A fitted model's guesses for known or invented materials:

ML-r2SCAN+rVV10 gives C2/c Ta2O5(110) on P-3m1 CaI2(0001) a shortest nearest-neighbor distance across the interface of 3.1 Å.

ML-r2SCAN+rVV10 gives cubic BaSnO3(110) grown on cubic AlP(111)B, coincidence cell 3 a shortest nearest-neighbor distance across the interface of 1.7 Å.

ML-r2SCAN+rVV10 gives D019 Ti3Al(0001) grown on rhombohedral B13C2(0001) a shortest nearest-neighbor distance across the interface of 2.2 Å.

ML-r2SCAN+rVV10 predicts that rhombohedral Ba3Nb2O8(0001) grown on cubic ZnSe(111)A, coincidence cell 3 has a shortest nearest-neighbor distance across the interface of 2.0 Å.